Rough figures, taken from calculations and perturbed at random

Crystal & Space group & System & Method & Remark & Charge transition level (-2/-4) below the conduction band minimum [eV] \\
\hline
HfZrO4 & Pc & 1NN complex of W at a site normally held by Hf with La at a site normally held by Hf, an ordered alloy & approximate HSE06 & some electrons of La_Hf–W_Hf(-4) may be the host's own & 0.79 \\